Estimates, from a fitted model

For each compound: ML-estimated static permittivity; ML-estimated modulus of elasticity [GPa]; ML-estimated average volume per atom [Å³ per atom]
Bi2Te3O9: 23 61 15.59
EuSnNbO₆: 21 189 12.66
Gd₂MoCl₂O₅: 13 85 16.19
Cu₂GaTaO₆: 14 135 11.66
Ba₂Gd₀.₆Tb₀.₄NbCe₀.₀₁₈O₆.₀₃₆: 41 175 15.27
NiCuF₄: 5.1 102 11.14
Nd2MoO6: 16 126 14.02
Hf₃Tl₂Cd₆Si₇Se₂₇: 15 43.1 26.4
Ce₂NiTiO₆ (space group P2₁/c, No. 14): 26 194 12.04
PbZr₀.₇₂Ti₀.₂₈O₃ (space group P4mm, No. 99): 160 114 13.96
Ca₄PrLa₃O₁₀: 25 145 15.62
Ta₂ZnGeO₈: 20 199 10.94
Sr₄YB₃O₁₀: 10 100 13.62
Sc0.36Al0.64N: 17 241 11.22
KBa₄Al₂Bi₈Cl₃O₁₈: 18 62 18.84
SmSi₃BrO₇: 7.6 92 15.09
Hf₀.₈Y₀.₂O₁.₉₄: 20 240 11.95
Ba₂BeSe₃: 12 59 28.4
NdNbCd₂O₆: 30 149 13.36
ScFe₂O₄: 20 146 11.46
TiNbAlTe₆: 24 46.4 27.8
Sr₂Nd₂Ti₂Cu₂O₁₁: 34 194 12.18
CaP₂O₄ (space group Fd-3m, No. 227): 6.7 59 14.13
aluminum monoselenide: 8 45.1 24.3